Estimated by a model fitted to DFT

Within ML-HSE06, the P_N substitutional defect with the Ca_Al substitutional defect as its nearest neighbour in w-AlN is found to have a Fermi-level-dependent binding energy at the conduction band's bottom of -0.34 eV.

One Fe atom in place of a host Al atom adjacent to Mo occupying one Al site in theta-Al2O3 in C2/m was studied in ML-estimated HSE06, where its binding energy, neutral complex from neutral partners equals 0.6 eV.

Within estimated HSE06, a single Sb atom replacing C next to Ga substituting for Si in 4H-SiC is found to have an energy gain upon Ga_Si(0) + Sb_C(+2) → Ga_Si–Sb_C(+2) of 1.16 eV.

Within surrogate HSE06, Sb occupying one Si site and an empty O lattice site on neighbouring sites in α-quartz SiO2 is found to have a binding energy of the +3 complex of -1.35 eV.

The nearest-neighbour pair of a single Ti atom replacing Ga and substitutional F on the N site in wurtzite GaN in P63mc was studied in ML-estimated HSE06, where its equilibrium binding energy at the conduction band's bottom equals 0.62 eV.

In on Hf's site next to interstitial Be in monoclinic HfO2 was studied in ML-predicted HSE06, where its binding energy of the -1 complex equals 0.26 eV.

The nearest-neighbour pair of a single Na interstitial and Sr at a site normally held by C in C in Fd-3m was studied in ML-estimated HSE06, where its binding energy evaluated at the valence band's top equals 0.26 eV.

Within ML-HSE06, an As atom occupying an In site next to O replacing a P atom in ZB InP is found to have a binding energy (Fermi level at the valence band's top) of -0.3 eV.

Within estimated HSE06, a nearest-neighbor pair of a Fe atom at an interstitial site and Sb substituting for Si in diamond cubic Si in Fd-3m is found to have a binding energy (attraction positive) for Sb_Si(+1) + Fe_i(+1) → Sb_Si–Fe_i(+2) of -0.4 eV.

As on Ga's site next to Sn on Ga's site in β-Ga2O3 was studied in ML-HSE06, where its fixed-charge binding energy for As_Ga(0) + Sn_Ga(+1) → As_Ga–Sn_Ga(+1) equals 0.05 eV.

The 1NN complex of the C-on-O substitution with a single Li interstitial in Hf0.5Zr0.5O2 in hafnia's polar orthorhombic form, with Hf and Zr in alternate (001) planes was studied in estimated HSE06, where its fixed-charge binding energy for C_O(-2) + Li_i(-1) → C_O–Li_i(-3) equals 0.14 eV.